FeMnXeBr8 [P2/m, No. 10] was studied in ML-r²SCAN+rVV10, where its maximum magnetic moment on an individual atom equals 4.0 μ_B.

Within ML-DFT (r2SCAN), Co5Pt [P-62m] is found to have a maximum magnetic moment on an individual atom of 2.01 μ_B.

Within ML-DFT-PBEsol, CuFeLuGe2 [I-4m2, No. 119] is found to have a maximum magnetic moment on an individual atom of 1.48 μ_B.

Within ML-r²SCAN+U, VHfSr2O6 [C2/m, No. 12] is found to have a maximum magnetic moment on an individual atom of 0.82 μ_B.